Estimates, from a fitted model

# ML-estimated forbidden gap [eV]; ML-estimated melting point [K]; ML-estimated Young modulus [GPa]
AsSeCl, 2.19, 491, 24.8
MgNi2Te3, 0.30, 1196, 73
LiTmSnTeSe2, 1.03, 1266, 58
Pb0.95Ba0.05WO4, 4.15, 1358, 64
Al2SiSe3, 2.48, 1251, 42.6
CsGa0.05Al0.95Br4, 5.59, 603, 11.8
Cs0.98Rb0.02Br, 7.08, 902, 21.0
La1.24Bi0.76S3 (C2/m), 1.25, 1567, 77
Cu0.32Bi1.7In0.3Se3 (R-3m), 0.65, 983, 45.6
Sn2SbS1.9Se0.1I3, 1.60, 673, 24.6
Ba0.99Ca0.01ReH9 (P6_3/mmc), 3.43, 669, 40.3
WMg2SrN4, 2.90, 1825, 135
Cu3LiSn1.98V0.02O6, 2.26, 1425, 111
MnIn1.96Al0.04PbS5, 1.50, 1193, 57
Ba2HfTe0.6S3.4, 1.44, 1798, 71
NaScSrS3 (Cmcm), 3.07, 1619, 82